Cu2AlTe3 in Cc / ML-r²SCAN+rVV10 / D(EF) with spin-orbit interaction: 0.432 per eV per atom
YAgV in Cmcm / ML-DFT (r2SCAN) / D(EF) with spin-orbit interaction: 0.633 per eV per atom
Ni2Zn3Al8 in Cmmm / ML-DFT (r2SCAN) / D(EF) with spin-orbit interaction: 0.251 per eV per atom
TiNb4In in Cmmm / ML-DFT (r2SCAN) / D(EF) with spin-orbit interaction: 0.81 per eV per atom
Ti4SnP3 in P-3m1 / ML-DFT (r2SCAN) / D(EF) with spin-orbit interaction: 0.533 per eV per atom
V6BiIr in Pm-3 / ML-DFT (r2SCAN) / D(EF) with spin-orbit interaction: 0.92 per eV per atom
Sr3GaZn4 in Pmmm / ML-DFT (r2SCAN) / D(EF) with spin-orbit interaction: 0.578 per eV per atom
Y3NiRh2Zn3 in P-62m / ML-DFT (r2SCAN) / D(EF) with spin-orbit interaction: 0.553 per eV per atom
Ag4SbIr4 in C2/m / ML-r²SCAN+rVV10 / D(EF) with spin-orbit interaction: 0.484 per eV per atom
Ba4Sr2Ag3Sn4P8Se9 in Pm / ML-DFT (r2SCAN) / D(EF) with spin-orbit interaction: 0.115 per eV per atom
CaLaAu4Al2 in R-3m / ML-DFT (r2SCAN) / D(EF) with spin-orbit interaction: 0.469 per eV per atom
RaEuPa4O12 in I-4m2 / ML-DFT (r2SCAN) / D(EF) with spin-orbit interaction: 0.68 per eV per atom
ordered Fe2Ge0.5Si0.5 in P-6m2 / ML-DFT (r2SCAN) / D(EF) with spin-orbit interaction: 0.471 per eV per atom
CaLaIrZn in Amm2 / ML-DFT (r2SCAN) / D(EF) with spin-orbit interaction: 0.603 per eV per atom
Ta3Mo4Ni in P4/mmm / ML-DFT (r2SCAN) / D(EF) with spin-orbit interaction: 0.637 per eV per atom
Mg2PdPt4Fe in P4/mmm / ML-DFT (r2SCAN) / D(EF) with spin-orbit interaction: 0.439 per eV per atom